The numbers that follow are not calculations or measurements: all are machine-learned estimates of what the specified method would give. Some random noise has been added.

If surrogate HSE06 hybrid DFT is used for the Fe_i–C_Be center in bromellite (BeO), the resulting binding energy (positive if they attract) (between neutral defects) is about 2.4 eV.
When H on O's site next to Na on Mg's site in MgO (Fm-3m) is treated with surrogate HSE06 hybrid DFT, the binding energy (positive if they attract) (between neutral defects) is about 1.7 eV.
System: Sb on Al's site next to interstitial Ti in α-Al2O3 (R-3c); functional: surrogate HSE06 hybrid DFT; binding energy (positive if they attract) (between neutral defects): 1.46 eV.
In surrogate HSE06 hybrid DFT, the binding energy Eb (positive if bound) for neutral pair from neutral constituents associated with the vacancy–Mo complex (VN–MoGa) in alpha-gallium nitride is 1.1 eV.
Note that the surrogate HSE06 hybrid DFT complex binding energy (neutral pair from neutral constituents, isolated defects minus complex) for the B–Cl complex (BZr–ClO) in baddeleyite (ZrO2) is about 4.6 eV.
The surrogate HSE06 hybrid DFT prediction for the binding energy E_b (neutral pair from neutral constituents, energy released on pairing) of the As–W complex (As_{O}–W_{Zr}) in monoclinic zirconium dioxide (P2_1/c) is 1.58 eV.
With exchange and correlation described by surrogate HSE06 hybrid DFT, the E_bind for neutral pair from neutral constituents (energy released on pairing) for interstitial Li next to interstitial Zn in cubic BAs (F-43m) is about 1.3 eV.
